Estimates, from a fitted model

For each compound: ML-estimated energy of formation [eV/atom]; ML-estimated incompressibility [gigapascals]; ML-estimated Young's modulus [gigapascals]
AlOs7 | -0.10 361 485
Pt0.8Rh0.2 | 0.03 265 200
P3Mn4O12(NO3) | -2.10 80 89
Ag2Bi2TeO7 | -1.00 87 93
Ti2Pt | -0.71 187 198
Y8Cr2Sb6As | -1.09 71 105
GaH3 | 0.17 8.8 19.5
DyTiCl7 | -2.08 14.6 23.5
GdSnMo | -0.45 86 118
Li5Al2 | -0.12 27.7 42.0
Ni3Al2 (Cmc21) | -0.55 163 195
Nd2Ge2S7 | -1.36 48.9 61
Cs4Mn3F10 | -3.03 47.7 54
TbIn2O3 | -2.39 91 98
InSiP3 | -0.25 72 95
Ga3Pt4 | -0.61 183 165